Values estimated by a neural network for possibly hypothetical materials (not first-principles results):

amorphous La0.58Nb0.26Zn0.16O1.68 by ML-r2SCAN with HSE06's shift (remark: a learned potential made the glass; this method failed a lab check) => estimated Tauc gap 4.61 eV
amorphous La90Zr10 oxynitride with 42% N by ML-r2SCAN with HSE06's shift (remark: a learned potential made the glass; this method failed a lab check) => estimated Tauc gap 2.77 eV